crystal; method; remark; result
glassy As23Ga17Ge42S18; ML-r2SCAN+D3; a learned potential made the glass; predicted gap without tail states 1.44 eV
amorphous Si69Ta22Al9 oxynitride with 6% N; ML-DFT (r2SCAN); a learned potential made the glass; predicted gap with tail states 3.23 eV